Estimates for ideal, clean interfaces

formula & method & work of separation [J/m²] \\
\hline
cubic CeO2(111) deposited on cubic GaN(110) & estimated r2SCAN+rVV10 & 1.36 \\